# Approximate values from a learned model for possibly hypothetical materials (not simulated directly)

With ML-r2SCAN, we obtain for amorphous SiO2/HfO2 with a mixed-oxide dipole layer (50% Ca, 50% Sn) (remark: a learned potential made the glass; this method failed a lab check; the HfO2 is largely crystalline) a gate threshold voltage shift of -0.467 V.
Calculations on Cd3Al2SeS5 (R3) with ML-r2SCAN yield a conduction-band effective mass of 0.248 m_0.
Calculations on monoclinic Mo4Pt12Rh3W (Cm) with ML-PBEsol yield a room-temperature resistivity of 52 micro-ohm cm.
Calculations on tetragonal Cs2LiPb2Br6Cl (I4/mcm) with ML-r²SCAN+rVV10 yield a G of 10.0 GPa.